Calculated results with some random noise added

We ran approximate HSE06 on a complex of a barium substitutional on hafnium and a carbon substitutional on oxygen in monoclinic hafnia and found that its binding energy (positive if they attract) (Ba_Hf(-2) + C_O(-2) → Ba_Hf–C_O(-4)) is -1.86 eV.